Estimated by a model fitted to DFT

| Formula | Theory | Remark | Work per unit area to separate the interface into two free surfaces [J/m²] |
|---|---|---|---|
| ScRh₃(100) (Pm3̄m) on GdScO₃(100) (Pnma) | ML-r²SCAN+rVV10 | this method failed a lab check: work of separation | 2 |